{"formula": "cubic ReLa₃O₈", "sg": "I2₁3, cubic", "xc": "ML-DFT (r2SCAN)", "dE_g/dP [meV/GPa]": -12}
{"formula": "tetragonal Cu₂Lu₂Sr₄O₉", "sg": "P4̄n2, tetragonal", "xc": "ML-DFT (r2SCAN)", "dE_g/dP [meV/GPa]": 1}
{"formula": "monoclinic PbNa₂SeSO₆", "sg": "Cm, monoclinic", "xc": "ML-r²SCAN+rVV10", "dE_g/dP [meV/GPa]": 9}
{"formula": "Tm2V2O7", "sg": "Fd-3m", "xc": "ML-r²SCAN+U", "remark": "4f levels left out", "dE_g/dP [meV/GPa]": -1}
{"formula": "K2YNb5O15", "sg": "P-1", "xc": "ML-DFT (r2SCAN)", "dE_g/dP [meV/GPa]": 21}
{"formula": "tetragonal BeCaSi₂S₆", "sg": "P4/nbm, tetragonal", "xc": "ML-r²SCAN+rVV10", "dE_g/dP [meV/GPa]": -28}
{"formula": "YFeSb4O13", "sg": "Aea2", "xc": "ML-DFT (r2SCAN)", "dE_g/dP [meV/GPa]": 41}
{"formula": "aluminate sodalite Al₆Ca₄O₁₂S", "xc": "ML-DFT (r2SCAN)", "dE_g/dP [meV/GPa]": 54}